Rough figures, taken from calculations and perturbed at random

[approximate hybrid DFT (HSE06)] Si-I, Bi_Si–Bi_Si center: (2+/+) charge transition level above the VBM = 1.45 eV
[approximate hybrid DFT (HSE06)] HfSiO4 (#141), Vac_Si center (remark: v_Si(+2) can rearrange into a lower defect; the host may rearrange around v_Si(+2); v_Si(0) can rearrange into a lower defect; v_Si can rearrange into a lower defect): (2+/0) charge transition level above the VBM = 0.63 eV